A fitted model's guesses for real and hypothetical materials (not calculations).

When single-layer SnS<sub>2</sub> supported on Pt(100) is calculated with ML-r2SCAN+rVV10, the W<sub>ad</sub> (unrelaxed) is 2.75 J/m^2.
When single-layer ZrSe<sub>3</sub> supported on Al(111) is calculated with ML-r2SCAN+rVV10, the W<sub>ad</sub> (unrelaxed) is 0.98 J/m^2.
When single-layer GeSe supported on W(110) is calculated with ML-r2SCAN+rVV10, the W<sub>ad</sub> (unrelaxed) is 4.05 J/m^2.
When monolayer HfSe2 on Ta2Se is calculated with ML-r2SCAN+rVV10, the W<sub>ad</sub> (unrelaxed) is 0.38 J/m^2.
When single-layer SnSe<sub>2</sub> supported on Ta(110) is calculated with ML-r2SCAN+rVV10, the W<sub>ad</sub> (unrelaxed) is 6.90 J/m^2.
When single-layer ZrSe<sub>3</sub> supported on Co(10-10) is calculated with ML-r2SCAN+rVV10, the W<sub>ad</sub> (unrelaxed) is 2.29 J/m^2.
When single-layer HfS<sub>2</sub> supported on NiAl(110) is calculated with ML-r2SCAN+rVV10, the W<sub>ad</sub> (unrelaxed) is 0.57 J/m^2.
When monolayer WS2 on HfN(100) is calculated with ML-r2SCAN+rVV10, the W<sub>ad</sub> (unrelaxed) is 1.25 J/m^2.